# Approximate values from a learned model

crystalline NbWC2 on amorphous ZrO2 with 7 O/nm² between them was studied in ML-r²SCAN (remark: a learned potential made the glass; this method failed a lab check), where its eWF equals 4.29 eV.